Surrogate-model predictions for known or invented materials (not simulated directly):

Q: What does ML-DFT (r2SCAN) give for a neutral vacant O site in Bi3 O7 Sb1 (C2221) (O-rich)?
A: The formation energy is 2.83 eV.

Task: estimate the ML-DFT (PBEsol) result for a neutral Y vacancy in Y3Ti6Nb2V12N (C2/c) (Y-rich).
Answer: formation energy 3.17 eV

Q: What does ML-DFT (r2SCAN) give for a neutral vacant N site in Hf5 N4 Tl1 (R-3m) (N-rich)?
A: The formation energy is 3.31 eV.

Q: What does ML-DFT (r2SCAN) give for a neutral O vacancy in Y2W4O15 (P21/c) (O-rich)?
A: The formation energy is 4.98 eV.

Task: estimate the ML-DFT (r2SCAN) result for a neutral vacant S site in As4 Mg11 S5 (I-4m2) (S-rich).
Answer: formation energy 4.90 eV

Q: What does ML-DFT (r2SCAN) give for a neutral vacant S site in Cu1 S1 Te1 Y1 (P21/c) (S-rich)?
A: The formation energy is 3.94 eV.

Task: estimate the ML-r²SCAN+U result for a neutral vacant O site in La4 O13 Si4 (P-1) (O-rich).
Answer: formation energy 5.48 eV

Q: What does ML-DFT (r2SCAN) give for a neutral vacant Ge site in B1 Ge2 Ni6 (P2/m) (Ge-rich)?
A: The formation energy is 1.52 eV.